Surrogate-model predictions

We ran ML-estimated r²SCAN+rVV10 on P-31m Li2ZrF6(10-10) on P2/c ZnWO4(010) and found that its work of separation is 0.84 J/m².
When Pm-3n Nb3Te(110) on I-42d CuGaS2(110) is calculated with ML-estimated r²SCAN+rVV10 (remark: this method failed a lab check: work of separation), the work of separation is 3.08 J/m².
We ran ML-estimated r²SCAN+rVV10 on niobium(100) (Im$\bar{3}$m) grown on beryllium(10$\bar{1}$0) (P6$_{3}$/mmc) and found that its work of separation is 4.16 J/m².
We ran ML-estimated r²SCAN+rVV10 on tantalum phosphide (103) (I4$_{1}$md) grown on Bi$_{4}$Se$_{3}$(0001) (R$\bar{3}$m) and found that its work of separation is 0.72 J/m².
We ran ML-estimated r²SCAN+rVV10 on PdCu$_{3}$(110) (Pm$\bar{3}$m) grown on indium phosphide (110) (F$\bar{4}$3m) (remark: this method failed a lab check: work of separation) and found that its work of separation is 2.05 J/m².
When samarium(0001) (P6$_{3}$/mmc) grown on Hf$_{2}$Ge(101) (I4/mcm) is calculated with ML-estimated r²SCAN+rVV10, the work of separation is 2.63 J/m².
When tantalum digermanide (10$\bar{1}$0) (P6$_{2}$22) grown on gallium(III) selenide (010) (Cc) is calculated with ML-estimated r²SCAN+rVV10 (remark: this method failed a lab check: work of separation), the work of separation is 1.49 J/m².
When SrCuAs(10$\bar{1}$2) (P6$_{3}$/mmc) grown on silver gallium selenide (110) (I$\bar{4}$2d) is calculated with ML-estimated r²SCAN+rVV10, the work of separation is 1.17 J/m².
When P6/mmm TiB2(0001) on Fm-3m KF(100) is calculated with ML-estimated r²SCAN+rVV10 (remark: this method failed a lab check: work of separation), the work of separation is 0.49 J/m².
We ran ML-estimated r²SCAN+rVV10 on Mo$_{3}$B$_{2}$(110) (P4/mbm) grown on RuGa$_{2}$(010) (Fddd) (remark: this method failed a lab check: work of separation) and found that its work of separation is 4.16 J/m².
We ran ML-estimated r²SCAN+rVV10 on Ce(001) on Si-ended Ti3SiC2(0001) (312 MAX structure) (remark: this method has passed no lab check, and failed one on pairs that react) and found that its work of separation is 3.42 J/m².
We ran ML-estimated r²SCAN+rVV10 on lanthanum hexaboride (111) (Pm$\bar{3}$m) grown on dititanium oxide (0001) (P$\bar{3}$m1) and found that its work of separation is 4.03 J/m².
We ran ML-estimated r²SCAN+rVV10 on carbon(0001) (P6$_{3}$/mmc) grown on dicobalt boride (101) (I4/mcm) and found that its work of separation is 0.42 J/m².
We ran ML-estimated r²SCAN+rVV10 on Nb$_{3}$Pt(110) (Pm$\bar{3}$n) grown on niobium-tin(100) (Pm$\bar{3}$n) and found that its work of separation is 4.59 J/m².
We ran ML-estimated r²SCAN+rVV10 on beryllium(0001) (P6$_{3}$/mmc) grown on potassium arsenide (10$\bar{1}$0) (P6$_{3}$/mmc) (remark: this method failed a lab check: work of separation) and found that its work of separation is 0.71 J/m².
When titanium disilicide (001) (Fddd) grown on RbSmSe$_{2}$(10$\bar{1}$1) (R$\bar{3}$m) is calculated with ML-estimated r²SCAN+rVV10 (remark: this method failed a lab check: work of separation), the work of separation is 0.68 J/m².
We ran ML-estimated r²SCAN+rVV10 on copper(100) (Fm$\bar{3}$m) grown on titanium(10$\bar{1}$1) (P6$_{3}$/mmc) and found that its work of separation is 3.92 J/m².
We ran ML-estimated r²SCAN+rVV10 on hafnium(10$\bar{1}$0) (P6$_{3}$/mmc) grown on copper zinc germanium sulfide (103) (I$\bar{4}$2m) (remark: this method failed a lab check: work of separation) and found that its work of separation is 3.34 J/m².
We ran ML-estimated r²SCAN+rVV10 on Pnma Cr3C2(001) on C2/c Ta6S(001) and found that its work of separation is 4.72 J/m².
We ran ML-estimated r²SCAN+rVV10 on zirconium diboride (11$\bar{2}$0) (P6/mmm) grown on titanium nitride (100) (Fm$\bar{3}$m) and found that its work of separation is 2.52 J/m².
When P213 PdGa(110) on R-3m CsICl2(11-20) is calculated with ML-estimated r²SCAN+rVV10 (remark: this method failed a lab check: work of separation), the work of separation is 0.85 J/m².
We ran ML-estimated r²SCAN+rVV10 on titanium carbide (100) (Fm$\bar{3}$m) grown on ditantalum silicide (211) (I4/mcm) and found that its work of separation is 3.39 J/m².
We ran ML-estimated r²SCAN+rVV10 on copper indium oxide (01$\bar{1}$2) (R$\bar{3}$m) grown on calcium chromate (110) (I4$_{1}$/amd) and found that its work of separation is 0.79 J/m².
When tungsten(100) (Im$\bar{3}$m) grown on Sr$_{4}$As$_{2}$O(001) (I4/mmm) is calculated with ML-estimated r²SCAN+rVV10 (remark: this method failed a lab check: work of separation), the work of separation is 1.55 J/m².